formula  symmetry  system  functional  remark  result
ScZr2HfN4  R-3m  (12-32)-oriented surface  ML-RPBE  -  DFT (RPBE) adsorption energy for N* 0.55 eV
Ru(0001) on top of HfSiO4(100)  -  -  ML-r2SCAN+rVV10 with HSE06 band edges  -  Schottky barrier height for electrons 2.89 eV
Mo4HfCs4O16  P-42_1m  -  ML-r2SCAN  -  estimated band-gap energy 4.34 eV
trigonal Si3N4(10-10)/NaBr(100) junction  -  -  ML-r2SCAN+rVV10 with HSE06 band edges  -  hole barrier from Si3N4 into NaBr 0.46 eV
AgY2CsSe4  Cmcm  at 300 K  ML-r2SCAN+rVV10  -  κ_lat without phonon-isotope scattering 1.78 W/mK
ordered HgTe0.75Se0.25  Pmn2_1  -  ML-r2SCAN+rVV10  -  bulk modulus K 43.6 GPa
ordered ZnSn0.5Si0.5As2  I-4  yttrium on the zinc site (Y(Zn)), in the growth that favours it most  ML-r2SCAN with HSE06 band edges  further charges may be stable  formation energy for E_F in the middle of the band gap 2.13 eV
Sc2V2C3  C2/m  (001) surface  ML-PBEsol  -  work function φ 3.61 eV
In0.25Al0.3125Ga0.4375As–In0.5625Al0.125Ga0.3125As0.5P0.5 heterointerface, coherently strained to (001)-oriented InP  -  -  ML-HSE06 + spin-orbit coupling  this method failed a lab check  hole barrier from In0.25Al0.3125Ga0.4375As into In0.5625Al0.125Ga0.3125As0.5P0.5 0.14 eV
ZnS(110) contacted by ErAu  -  -  ML-r2SCAN  -  energy per unit interface area -1.17 J m⁻²
glassy SiScON (33.5 at.% Si, 4.6 at.% Sc, 38.4 at.% O and 23.6 at.% N)  -  -  ML-r2SCAN  a learned potential made the glass  estimated E_gap (incl. tail states) 3.14 eV
La3Ge4  P4_2/mnm  -  ML-HSE06  -  estimated band-gap energy 0.00 eV
β-Ga2O3(001) contacted by LaRh2  -  -  ML-r2SCAN with HSE06 band edges  this method failed a lab check  Schottky barrier height for electrons 0.15 eV
In2AsP(110) contacted by Ti3Cu4  -  -  ML-r2SCAN  -  energy per unit interface area -0.44 J m⁻²
Th2N2Se  P-3m1  -  ML-HSE06  -  estimated band-gap energy 2.23 eV
amorphous Mg32Y31Se22La15 oxide  -  -  ML-HSE06  a learned potential made the glass  estimated E_gap (incl. tail states) 4.67 eV
4H-SiC(000-1) contacted by WB  -  -  ML-r2SCAN with HSE06 band edges  this method failed a lab check  Schottky barrier height for electrons 1.16 eV
Ga2TaLi3Si2O11  P2_1  -  ML-HSE06  -  estimated band-gap energy 5.98 eV
glassy GeAlLaON (26.6 at.% Ge, 6.6 at.% Al, 5.9 at.% La, 39 at.% O and 21.9 at.% N)  -  -  ML-r2SCAN  a learned potential made the glass  formation energy per atom -1.90 eV atom⁻¹
Al2TaSc  I4/mmm  -  ML-r2SCAN  -  E_f -0.33 eV atom⁻¹
Mo8Eu4BaIn3O32  F222  -  ML-r2SCAN  -  elastic shear modulus 41.4 GPa
Cd0.5625Zn0.4375Se–In0.25Ga0.75As0.625Sb0.375 heterointerface, coherently strained to (001)-oriented Zn0.375Cd0.625Se  -  -  ML-HSE06 + spin-orbit coupling  this method failed a lab check  hole barrier from Zn0.4375Cd0.5625Se into In0.25Ga0.75As0.625Sb0.375 -1.20 eV
Pd(001) on top of Ti2N(110)  -  -  ML-r2SCAN+rVV10  this method failed a lab check  work of separation (WoS) 4.47 J m⁻²
MnYSr2O5  Pnma  -  ML-r2SCAN+U  without LO-TO splitting  top zone-centre optical mode 670 cm^-1
glassy Si:H (19 at.% H, 1.901 g/cc)  -  -  ML-r2SCAN+rVV10  a learned potential made the glass  formation energy per atom 0.25 eV atom⁻¹
Cs4LiHfInBi4  I-4m2  -  ML-r2SCAN+rVV10  -  elastic shear modulus 8.7 GPa
amorphous SiO2/HfO2 with an oxide layer of 75% Nd and 25% Mn  -  -  ML-r2SCAN  a learned potential made the glass; this method failed a lab check; the HfO2 is largely crystalline  ΔVt -0.482 V
In2TlSe3  P-3m1  -  ML-r2SCAN  without LO-TO splitting  top zone-centre optical mode 181 cm^-1
K(110) on top of LiF(001)  -  -  ML-r2SCAN+rVV10 with HSE06 band edges  -  Schottky barrier height for electrons 4.22 eV
Sr3WN4  Pmn21  -  ML-r2SCAN  -  effective mass of electrons 0.93 m₀
Zn2OF2  I41/amd  -  ML-r2SCAN  without LO-TO splitting  top zone-centre optical mode 589 cm^-1
ScZrSiGa3Ge10  P4mm  -  ML-r2SCAN  -  bulk modulus K 82 GPa